formula & method & unrelaxed work of adhesion [J/m2] \\
\hline
ML GeS/Pd(100) interface & ML-r2SCAN+rVV10 & 2.96 \\